Machine-learning estimates, not calculations

Crystal, Method, Remark, Work of separation [J/m²]
tetragonal Ca4As2O(001)/t-ZrO2(001), ML-r2SCAN+rVV10, -, 0.95
cubic RbI(100)/cubic CsAu(100), ML-r2SCAN+rVV10, -, 0.24
P4/mmm TiAlN2(110) [rock salt (100)] on F-43m GaN(110), ML-r2SCAN+rVV10, this method failed a lab check: work of separation, 1.55
La(111) bonded to scheelite-type PbWO4(101), ML-r2SCAN+rVV10, this method failed a lab check: a work of adhesion's change between two substrates, 1.64